Machine-learning estimates, not calculations

With ML-r²SCAN+rVV10, we obtain for a rhombohedral RbErO2(0001)/cubic CdS(110) stack an interfacial work of separation of 0.3 J/m².
Calculations on P63/mmc Zr2InN(0001) on Pnnm CrB4(001) with ML-r²SCAN+rVV10 yield an interfacial work of separation of 4.66 J/m².
With ML-r²SCAN+rVV10, we obtain for a tetragonal AgAuF4(110)/cubic InSb(110) stack an interfacial work of separation of 0.88 J/m².
With ML-r²SCAN+rVV10, we obtain for an orthorhombic ScGe(111)/tetragonal Ca4P2O(001) stack (remark: this method failed a lab check: work of separation) an interfacial work of separation of 1.07 J/m².
With ML-r²SCAN+rVV10, we obtain for a hexagonal Pt2Ge(10-10)/hexagonal Ti(10-10) stack an interfacial work of separation of 5 J/m².
With ML-r²SCAN+rVV10, we obtain for Cu(001) on Ta-ended Ta2N(0001) (ε-Fe2N structure) (remark: this method has passed no lab check, and failed one on pairs that react) an interfacial work of separation of 4.45 J/m².
Calculations on a tetragonal Ba4Sb2O(001)/orthorhombic MgGeN2(010) stack with ML-r²SCAN+rVV10 yield an interfacial work of separation of 0.91 J/m².
Calculations on a trigonal PtSe2(0001)/hexagonal Pm(0001) stack with ML-r²SCAN+rVV10 yield an interfacial work of separation of 2.6 J/m².
With ML-r²SCAN+rVV10, we obtain for a cubic ZrN(100)/cubic GeTe(100) stack (remark: this method failed a lab check: work of separation) an interfacial work of separation of 1.06 J/m².
Calculations on an orthorhombic SrCaGe(100)/hexagonal AlN(10-10) stack with ML-r²SCAN+rVV10 yield an interfacial work of separation of 1.54 J/m².
Calculations on a cubic VTc(111)/cubic HfB12(100) stack with ML-r²SCAN+rVV10 yield an interfacial work of separation of 5.21 J/m².
Calculations on Pm-3m AuZn(100) on Pnnm RuAs2(101) with ML-r²SCAN+rVV10 (remark: this method failed a lab check: work of separation) yield an interfacial work of separation of 2.35 J/m².
Calculations on a cubic CoGa(111)/cubic Ge(111) stack with ML-r²SCAN+rVV10 (remark: this method failed a lab check: work of separation) yield an interfacial work of separation of 3.46 J/m².
Calculations on P-3m1 SiTe2(0001) on I4/mmm HfH2(112) with ML-r²SCAN+rVV10 yield an interfacial work of separation of 1.85 J/m².
Calculations on a cubic ZrW2(110)/hexagonal MgB2(10-11) stack with ML-r²SCAN+rVV10 yield an interfacial work of separation of 4.09 J/m².
With ML-r²SCAN+rVV10, we obtain for a hexagonal Zr(10-10)/orthorhombic ScGe(111) stack an interfacial work of separation of 2.92 J/m².